Estimated by a model fitted to DFT

Pnma Ni3B(011) on Pbca HfO2(010) was studied in ML-r2SCAN+rVV10 (remark: this method failed a lab check: work of separation), where its work of interfacial separation equals 1.99 J/m².
Au(001) on RuB2(110) (ruthenium diboride structure) was studied in ML-r2SCAN+rVV10 (remark: this method has passed no lab check, and failed one on pairs that react), where its work of separation (WoS) equals 2.95 J/m².
Within ML-r2SCAN+rVV10, hexagonal CdS(10-10) covered by tetragonal CdAs2(100) is found to have a work of interfacial separation of 0.62 J/m².
Within ML-r2SCAN+rVV10, CsCl-type ThTe(100) covered by TaN(10-10) (P-6m2) is found to have a work of interfacial separation of 3.33 J/m².
Within ML-r2SCAN+rVV10, P63/mcm Sc5Si3(0001) on R-3m KHoS2(0001) (remark: this method failed a lab check: work of separation) is found to have a work of interfacial separation of 1.21 J/m².
rhombohedral CaCN2(01-12) covered by L12 HfIr3(100) was studied in ML-r2SCAN+rVV10 (remark: this method failed a lab check: work of separation), where its work of interfacial separation equals 1.37 J/m².
Within ML-r2SCAN+rVV10, β-ThCl4(101) covered by tetragonal Ba2ZnN2(101) is found to have a work of interfacial separation of 0.42 J/m².
Within ML-r2SCAN+rVV10, Fddd TiSi2(001) on P63/mmc MnSb(10-11) is found to have a work of interfacial separation of 2.25 J/m².
Within ML-r2SCAN+rVV10, orthorhombic Ni2Ge(001) covered by orthorhombic HfSi2(010) is found to have a work of interfacial separation of 4.37 J/m².
Within ML-r2SCAN+rVV10, orthorhombic Pd3B(001) covered by hexagonal Zr5Si3(10-10) is found to have a work of interfacial separation of 4.19 J/m².
Fm-3m YB12(110) on P21/m PbTi3O7(100) was studied in ML-r2SCAN+rVV10 (remark: this method failed a lab check: work of separation), where its work of interfacial separation equals 1.2 J/m².
Within ML-r2SCAN+rVV10, I4/mcm Zr2Si(101) on F-43m ZnS(110) (remark: this method failed a lab check: work of separation) is found to have a work of interfacial separation of 1.76 J/m².
orthorhombic KO(111) covered by palmierite-type Sr3V2O8(0001) was studied in ML-r2SCAN+rVV10, where its work of interfacial separation equals 0.64 J/m².
Within ML-r2SCAN+rVV10, rhombohedral NaRhO2(0001) covered by orthorhombic BaPd(010) (remark: this method failed a lab check: work of separation) is found to have a work of interfacial separation of 0.94 J/m².
tetragonal AlInAs2(100) [zincblende (110)] covered by cubic BeS(110) was studied in ML-r2SCAN+rVV10, where its work of interfacial separation equals 0.23 J/m².
Within ML-r2SCAN+rVV10, β-TeO3(01-12) covered by Chevrel-phase Mo3Te4(10-11) (remark: this method failed a lab check: work of separation) is found to have a work of interfacial separation of 1.31 J/m².
Within ML-r2SCAN+rVV10, orthorhombic BaI2(101) covered by fcc Au(111) (remark: this method failed a lab check: work of separation) is found to have a work of interfacial separation of 0.57 J/m².
Within ML-r2SCAN+rVV10, B2 TiTc(110) covered by C15 YNi2(111) is found to have a work of interfacial separation of 3.37 J/m².
Within ML-r2SCAN+rVV10, tetragonal InGaSb2(100) [zincblende (110)] covered by cubic CoSi(100) (remark: this method failed a lab check: work of separation) is found to have a work of interfacial separation of 1.37 J/m².
orthorhombic Sr3Sn2O7(100) covered by CsCl-type PrCd(100) was studied in ML-r2SCAN+rVV10 (remark: this method failed a lab check: work of separation), where its work of interfacial separation equals 1.3 J/m².
Within ML-r2SCAN+rVV10, tetragonal HfO2(001) covered by tetragonal Y2BiO2(001) (remark: this method failed a lab check: work of separation) is found to have a work of interfacial separation of 1.79 J/m².
Within ML-r2SCAN+rVV10, orthorhombic CaZrO3(100) covered by tetragonal AlGaAs2(112) [zincblende (110)] is found to have a work of interfacial separation of 1.65 J/m².
P63/mmc Ti(10-11) on Fm-3m TbAs(100) was studied in ML-r2SCAN+rVV10, where its work of interfacial separation equals 2.59 J/m².
tetragonal Rb2HgO2(001) covered by fcc Cu(100) was studied in ML-r2SCAN+rVV10 (remark: this method failed a lab check: work of separation), where its work of interfacial separation equals 0.34 J/m².